Estimated by a model fitted to DFT

ML-HSE run on hexagonal BN, nearest-neighbor V_B–Li_i pair finished: binding energy Eb (positive means attraction) for V_B⁻³ + Li_i⁺¹ -> (V_B-Li_i)⁻² = 6.42 eV
ML-HSE run on AlAs, nearest-neighbor Hf_Al–H_i pair (remark: shallow levels aren't counted) finished: (+2/0) CTL above the VBM = 0.48 eV
ML-HSE run on cubic In2O3, nearest-neighbor F_O–Fe_i pair (remark: shallow levels aren't counted) finished: (+3/+2) CTL above the VBM = 1.49 eV
estimated HSE run on 4H-SiC, nearest-neighbor Li_C–N_i pair (remark: shallow levels aren't counted) finished: (0/-1) CTL above the VBM = 1.84 eV